Machine-learning estimates, not calculations

At the surrogate HSE level, a native silicon interstitial adjacent to a vanadium interstitial in silicon shows a binding energy (positive if they attract) (Fermi level at the valence band's top) of 0.51 eV.

At the surrogate HSE06 level, substitutional F on the O sublattice paired with K on the Al site in α-Al2O3 (remark: shallow levels aren't counted) shows a transition level for +2/+1 relative to the VBM of 0.35 eV.

At the ML-predicted HSE06 level, interstitial N in the -1 charge state in YF3 (orthorhombic) shows a migration barrier of 1.04 eV.

According to ML-estimated HSE06, the 1NN complex of one As atom in place of a host N atom with the Sr-on-Ga substitution in wurtzite GaN (remark: shallow levels aren't counted) has a transition level above valence band (+1/0) of 0.8 eV.

At the ML-predicted HSE06 level, F on O's site next to La on Hf's site in polar orthorhombic HfO2 in Pca21 shows a binding energy (positive if they attract) (F_O(+1) + La_Hf(+1) → F_O–La_Hf(+2)) of 0.09 eV.

According to ML-r2SCAN, vacancy-mediated S diffusion in Y2O3 in Ia-3 (bixbyite, on O's site, paired with a vacancy of O, charge 0) has a migration enthalpy of 2.9 eV.

At the ML-HSE06 level, Pt on the C sublattice and a vacant C site side by side in 3C-SiC in F-43m shows a binding energy (positive if they attract) (Pt_C(0) + v_C(+2) → Pt_C–v_C(+2)) of 1.78 eV.

At the surrogate HSE06 level, F at an interstitial site as a nearest neighbour of the C_i defect in β-Ga2O3 shows a neutral complex dissociation energy of 2.94 eV.

According to ML-estimated HSE06, a complex of an indium atom occupying an aluminum site and a lithium interstitial in wurtzite AlN has a binding energy at E_F = the conduction band's bottom of 0.81 eV.

At the ML-r2SCAN level, the N_S–V_S complex, q = 0 in ZnS (zinc-blende) shows a migration barrier of 2.42 eV.

According to estimated HSE06, Al on Zr's site next to interstitial Li in monoclinic ZrO2 (remark: shallow levels aren't counted) has a (+1/0) level measured from the valence band maximum of 0.67 eV.

At the estimated HSE06 level, substitutional W on the In sublattice beside a B atom occupying an In site in zinc-blende InP shows a pair binding energy for a Fermi level at the valence band's top of 0.04 eV.

According to ML-r2SCAN, Li substituting C and migrating via a C vacancy in TiC in Fm-3m (rock-salt) has a long-range migration barrier of 4.6 eV.

At the surrogate HSE06 level, the nearest-neighbour pair of the Ga_Zn substitutional defect and a single Zn interstitial in wurtzite ZnO in P63mc shows a binding energy associated with Ga_Zn(+1) + Zn_i(+2) + 2 e⁻ → Ga_Zn–Zn_i(+1) of -0.55 eV.

According to ML-HSE06, C on O's site next to I on O's site in HfZrO4 in Pc (an ordered alloy) has a binding energy, neutral complex from neutral partners of 2.79 eV.

According to estimated HSE06, the I_O-V_Ga complex in crystalline InGaZnO4, with Ga and Zn ordered in rows has a binding energy with pair and constituents neutral of 5.11 eV.

According to ML-HSE06, a complex of substitutional Sr on the Si sublattice and a Zr_Si substitution in β-Si3N4 in P63/m has a binding energy with the Fermi level at the valence band's top of 0.48 eV.

At the surrogate HSE06 level, the Al_Ge substitutional defect in the first coordination shell of O at a site normally held by Ge in diamond-cubic Ge in Fd-3m shows a binding energy (positive if they attract) (Al_Ge(-1) + O_Ge(+1) → Al_Ge–O_Ge(0)) of 1.42 eV.

According to ML-predicted HSE06, a Re atom occupying a La site next to W on the Al site in rhombohedral perovskite LaAlO3 has a binding energy for E_F pinned at the valence band's top of -2.2 eV.

At the ML-HSE06 level, Te on the N sublattice next to B substituting for Si in sinoite (Si2N2O) shows a binding energy (Fermi level at mid-gap) of 1.96 eV.

At the ML-estimated HSE06 level, a complex of a single Lu atom replacing Sn and the Zr_Sn substitutional defect at nearest-neighbour separation in rutile SnO2 in P42/mnm shows a complex binding energy for total charge -1 of 0.17 eV.

According to ML-predicted HSE06, substitutional Li on the Ge site next to an extra H atom between lattice sites in rutile GeO2 (remark: shallow levels aren't counted) has a ε(+2/+1) − E_V of 0.06 eV.

According to ML-estimated HSE06, Nb at a Mg site paired with substitutional Te on the O sublattice in rock-salt MgO has an association energy for Nb_Mg(+1) + Te_O(0) → Nb_Mg–Te_O(+1) of 0.59 eV.

According to ML-predicted HSE06, Pd on C moving with a neighbouring V_C, q = 0 in diamond has an energy barrier for diffusion (excluding formation) of 8.61 eV.